Estimates, from a fitted model

For each compound: ML-estimated ε_0; ML-estimated atomic volume [Å³]; ML-estimated Debye temperature [K]
Be$_{0.31}$Mg$_{0.69}$O: 9.5 8.75 926
Eu2Mo6H36SeO42: 6.9 10.48 317
PH8CCr0.01S0.99Br3O4: 4.44 14.21 201
Zn0.9Ba0.1Re2O8: 6.1 16.32 236
LiLaSeICl: 13.2 27.5 197
Zn$_{0.64}$Ba$_{0.36}$MnO$_{3}$: 16.7 11.83 422
SrSiSnO$_{5}$ (C2/c): 14.8 12.91 462
SrHoO3 (P63cm): 17.1 15.24 386
CdO$_{5}$SiSn: 11.1 12.21 441
Cd$_{0.24}$Pb$_{0.76}$F$_{2}$: 24.3 15.92 228
SbBr$_{3}$F$_{2}$: 5.6 29.0 124
BiZnSe$_{3}$: 30.7 26.0 177
Eu$_{3}$TaP$_{3}$O: 19.5 22.8 245
Y$_{2}$TiSrO$_{6}$: 34.7 12.95 515
Li$_{2}$Ta$_{2}$CO$_{7}$: 30.1 10.96 435
SrZrSi$_{3}$O$_{9}$: 8.0 13.52 558